Q: What does ML-r²SCAN give for the tetragonal CaCl2F8 (110) surface in I422, tetragonal (from the bulk band edges)?
A: The ionization potential (IP) is 8.85 eV.

Task: estimate the ML-r²SCAN result for the cubic Mg6SiO8 (111) surface in Fm-3m, cubic (from the bulk band edges).
Answer: ionization potential (IP) 4.96 eV

Q: What does ML-r²SCAN+rVV10 give for tetragonal CoPt(001) on tetragonal ZrSiSe(001) (remark: this method failed a lab check)?
A: The work of separation is 1.80 J/m².

Q: What does ML-GW (G₀W₀@r²SCAN) give for orthorhombic LiGe3N4 in Pca21, orthorhombic?
A: The estimated band gap is 4.42 eV.

Q: What does ML-r²SCAN+U give for monoclinic CoSnI4 in C2/m, monoclinic?
A: The G is 6.6 GPa.

Task: estimate the ML-r²SCAN result for triclinic Zr12O23 in P1, triclinic.
Answer: r2SCAN electronic dielectric constant 5.68

Task: estimate the ML-r²SCAN result for TbWN3 in Iba2.
Answer: average lattice thermal conductivity κ_L at room temperature without isotope scattering (Boltzmann transport equation, r2SCAN) 8.2 W m-1 K-1

Task: estimate the ML-r²SCAN result for SrPb2S3 in Pcca.
Answer: r2SCAN electronic dielectric constant 8.3

Task: estimate the ML-r²SCAN+rVV10 with HSE06 band edges result for H on N's site in C15H17N3OS in P-1 (in the growth that favours it most) (remark: further charges may be stable).
Answer: defect formation energy with E_F halfway between the VBM and CBM 0.46 eV

Task: estimate the ML-HSE06 with spin–orbit coupling result for Hg0.25Zn0.5625Cd0.1875S0.5625Se0.25Te0.1875/GaAs on a (001) GaAs substrate (remark: this method failed a lab check).
Answer: valence-band edge of Hg0.25Zn0.5625Cd0.1875S0.5625Se0.25Te0.1875 above that of GaAs -0.50 eV

Task: estimate the ML-r²SCAN result for CaSnO3 in C2/m.
Answer: G 48.8 GPa

Task: estimate the ML-r²SCAN+rVV10 result for PdZrTe2 in P3m1.
Answer: electron effective mass 0.92 mₑ

Q: What does ML-r²SCAN give for rhombohedral Sc2Ni3Zn2 in R-3m, rhombohedral?
A: The intraband plasma frequency is 4.12 eV.

Task: estimate the ML model of a learned potential result for non-crystalline silicon-arsenic-antimony-selenium (32 at.% Si, 39 at.% As, 12 at.% Sb and 17 at.% Se).
Answer: density (d) 4.24 g/cm³

Task: estimate the ML-r²SCANh result for Hf7Zr4GeO24 in I4/m.
Answer: estimated band gap 5.26 eV

Task: estimate the ML-HSE result for substitutional nitrogen on the sulfur site in cubic Y3AsS3 in Pm-3m, cubic (remark: further charges may be stable).
Answer: (0/-) charge transition level above the VBM 0.05 eV